Estimates from a network trained on simulations for known or invented materials.

[ML-r2SCAN+rVV10] monoclinic LaCdCl6 (lanthanum cadmium chloride) [C2/m]: valence-band hole effective mass = 4.1 mₑ
[ML-r2SCANh] Sr2ZnZrS5 [Cmc21]: estimated band gap Eg = 1.88 eV
[ML-r²SCAN] triclinic Al2TiO5 (aluminum titanium oxide) [P-1], (001)-oriented surface: γ_surf = 1.32 J/m²
[ML-r²SCAN] Pt [Fm-3m], dilute P solute: solution enthalpy referenced to the pure solute element = 0.37 eV
[ML-r²SCAN] orthorhombic MgTi2O2(PO4)2 [Fdd2]: valence-band hole effective mass = 3.7 mₑ
[ML-HSE] MgHg3Te4 [P-43m], Al on Mg's site (remark: further charges may be stable): charge-state transition level (1+/0) referenced to the VBM = 0.78 eV
[ML-r²SCAN] SrB6Au2S10O19 [P21], at 300 K: lattice contribution to thermal conductivity in the isotopically pure limit = 0.85 W/(m·K)
[ML-HSE06 with spin–orbit coupling] InAlAs (In content 50%)/GaAsSb (Sb content 56.25%) interface on InAs(001) (remark: this method failed a lab check): CBO (GaAs0.4375Sb0.5625 relative to In0.5Al0.5As) = -0.11 eV